{"formula": "Mg2SiSbN2O3", "sg": "P-1, #2", "xc": "ML-HSE06+D3", "estimated minimum vertical gap between the valence and conduction bands [eV]": 2.53}
{"formula": "Li2NTiO4", "sg": "Imm2", "xc": "ML-HSE06", "estimated minimum vertical gap between the valence and conduction bands [eV]": 2.97}
{"formula": "CrGaCoO4", "sg": "P4122, #91", "xc": "ML-r²SCAN+U", "estimated minimum vertical gap between the valence and conduction bands [eV]": 2.88}
{"formula": "BaSn(BO3)2", "sg": "R-3", "xc": "ML-r²SCAN+rVV10", "estimated minimum vertical gap between the valence and conduction bands [eV]": 4.86}